Estimates, from a fitted model

compound | ML-estimated thermal conductivity κ [W/(cm K)]
NbIn<sub>3</sub>O<sub>7</sub> (Fm-3m, #225) is 0.0193
Tl<sub>3</sub>SbSe<sub>3</sub> is 0.00318
AgNa2Cl3 is 0.0112
H<sub>8</sub>SiO<sub>6</sub> is 0.0165
FeHfSb is 0.100
TiCa<sub>6</sub>O<sub>8</sub> is 0.0385
SrH2Se2 is 0.0280
As<sub>2</sub>O<sub>4.3</sub>S<sub>0.7</sub> is 0.0197
Sc1.4Yb0.6Si2O7 is 0.051
Mg2Si0.24Sn0.76 is 0.0383
Cs3SmGaF9 is 0.0090
B<sub>0.94</sub>In<sub>0.06</sub>As is 2.44
CaNa<sub>2</sub>GeO<sub>4</sub> is 0.0360
Ca<sub>1.004</sub>Mg<sub>0.982</sub>Fe<sub>0.011</sub>Mn<sub>0.0029</sub>Co<sub>0.0001</sub>C<sub>2</sub>O<sub>6</sub> is 0.057
CeHo<sub>2.4</sub>Dy<sub>0.6</sub>S<sub>6</sub> is 0.0108
Na<sub>5</sub>Sb<sub>3</sub>S<sub>7</sub> is 0.0101